* Al0.0625Ga0.9375Sb/In0.25Al0.3125Ga0.4375Sb on AlAs0.55Sb0.45(001): ML-HSE06 + spin-orbit coupling (remark: this method failed a lab check) electron barrier from the first layer into the second -0.03 eV